ML-HSE06 + SOC gives the InxAl1−xP (x = 0.875)–Al0.625Ga0.375As0.4375Sb0.5625 heterointerface, coherently strained to (001)-oriented InP (remark: this method failed a lab check) a valence band offset ΔE_v (positive if lower in the second layer) of -0.68 eV.
ML-r²SCAN predicts that O6ScY3 [Ia-3, #206] has a shear modulus G of 69 GPa.